Machine-learning estimates, not calculations

zinc-blende gallium arsenide (space group F-43m), F–N defect pair (FAs–NAs)
functional: ML-HSE06
remark: shallow levels aren't counted
(+/0) thermodynamic transition level above the valence band edge: 0.67 eV

α-quartz SiO2 (space group P3221), P on Si's site next to interstitial Na
functional: surrogate HSE06
remark: shallow levels aren't counted
(2+/0) thermodynamic transition level above the valence band edge: 4.39 eV

4H-SiC (space group P63mc), F on C's site next to Sb on C's site
functional: estimated HSE06
remark: shallow levels aren't counted
(2+/+) thermodynamic transition level above the valence band edge: 2.27 eV

A-type lanthanum oxide, Ge–N defect pair (GeLa–NO)
functional: ML-estimated HSE06
remark: shallow levels aren't counted
(5+/4+) thermodynamic transition level above the valence band edge: 1.52 eV

wurtzite gallium nitride (space group P63mc), Be–Cu defect pair (BeGa–CuGa)
functional: ML-predicted HSE06
remark: shallow levels aren't counted
acceptor ionization energy (0/-): 0.64 eV

monoclinic HfO2 (space group P21/c), Be on Hf's site next to Sr on Hf's site
functional: estimated HSE06
remark: shallow levels aren't counted
acceptor ionization energy (0/-): 1.32 eV

sinoite (disilicon dinitride oxide), Fe–Sn defect pair (FeSi–SnSi)
functional: ML-predicted HSE06
remark: shallow levels aren't counted
(+/0) thermodynamic transition level above the valence band edge: 0.05 eV

ordered Hf0.5Zr0.5O2 (space group Pc), Ag–Ta defect pair (AgZr–TaHf), chemically ordered alloy
functional: ML-estimated HSE06
remark: shallow levels aren't counted
(2-/3-) thermodynamic transition level above the valence band edge: 5.13 eV

IGZO (space group P2/m), N–P defect pair (NO–PIn), chemically ordered alloy
functional: surrogate HSE06
remark: shallow levels aren't counted
(6+/4+) thermodynamic transition level above the valence band edge: 0.72 eV

cubic indium oxide, Mg–N defect pair (Mg_In–N_i)
functional: ML-estimated HSE06
remark: shallow levels aren't counted
(2+/+) thermodynamic transition level above the valence band edge: 0.9 eV

diamond cubic Si (space group Fd-3m), interstitial C next to interstitial Cu
functional: estimated HSE06
remark: shallow levels aren't counted
acceptor ionization energy (0/-): 0.8 eV

cubic boron nitride, Si–Fe defect pair (Si_B–Fe_i)
functional: ML-HSE06
remark: shallow levels aren't counted
(3+/2+) thermodynamic transition level above the valence band edge: 0.68 eV